Learned estimates of DFT results for known or invented materials (not first-principles results)

With ML-HSE06, we obtain for a Si antisite on the S site (Si_S) in olivine-type Ca₂SiS₄ (remark: further charges may be stable) a transition level ε(0/1-) measured from the VBM of 2.89 eV.
With ML-r2SCAN, we obtain for amorphous Sn37P33Al16Ga14 oxide (remark: a learned potential made the glass) a static k value of 8.8.
Calculations on Ga₀.₄₂Ta₀.₄₁Hf₀.₁₇O₁.₉₉₅ glass with ML-r2SCAN (remark: a learned potential made the glass) yield a static k value of 14.6.
Calculations on RuNbO₄ [No. 12] with ML-r2SCAN yield a formation energy from the elements of -2.04 eV per atom.
With ML-r2SCAN+rVV10, we obtain for 2L-TaTe₄Br (remark: this method failed a lab check) a work of adhesion of 0.300 J m⁻².
Calculations on IBiF6 [P-1] with ML-PBEsol+U yield a static dielectric constant κ of 16.7.
Calculations on a Co interstitial defect (Coᵢ) in Ca₃Ga₄O₉ [No. 35] with an ML model of the study of a defect (r2SCAN, against HSE06's band edges) (remark: further charges may be stable) yield a ΔEf of the defect at midgap under optimal growth conditions for its formation of 0.79 eV.
With ML-r2SCAN, we obtain for KLa₂MnSe₆ [No. 2] a B0 of 35.0 GPa.